# Approximate values from a learned model for possibly hypothetical materials (not simulated directly)

formula & symmetry & case & method & remark & result \\
\hline
CsIO4 & Fm-3m & - & ML-r2SCAN & - & widest phonon gap 459 cm-1 \\
AlGe2O4 & C2/c & (110) surface & ML-r2SCAN & - & tensile surface stress averaged over directions 0.14 N/m \\
Nb₁₁BC₃N₇ & P4/mbm & - & ML-r2SCAN & - & Young's modulus 478 GPa \\
amorphous Si70Al16Ca14 oxide & - & - & ML-r²SCAN with HSE06's shift & a learned potential made the glass; this method failed a lab check & refractive index at 633 nm 1.528 \\
MgBa₂As₆ & R3̄ & - & ML-r²SCAN+U shifted to the HSE06 gap & - & estimated onset above band gap 0.286 eV \\
Pt2Zn2Al & C2/m & - & ML-r2SCAN & - & reflectance (633 nm) 61.2 % \\
Zr2Ti3AlV2Mo & P4/mbm & - & ML-r2SCAN & - & magnetisation 0.012 T \\
HfTa(PO₄)₃ & R3c & at 300 K & ML-r2SCAN & - & lattice thermal conductivity 1.18 W/(m K) \\
RbCeP2S7 & P3m1 & - & ML-r²SCAN shifted to the HSE06 gap & - & onset of direct absorption at 1 per μm 3.55 eV \\
LiBe₂NbO₄ & P6₃/mmc & - & ML-r²SCAN+rVV10 shifted to the HSE06 gap & - & refractive index at 589 nm 2.45 \\
Mg₂Hf₂Ga₇ & C2/m & - & ML-r2SCAN & - & interband ε2 (1.5 eV) 34.9 \\
Th₂Mo₂Te & C2/c & - & ML-r2SCAN & - & Young's modulus 101 GPa \\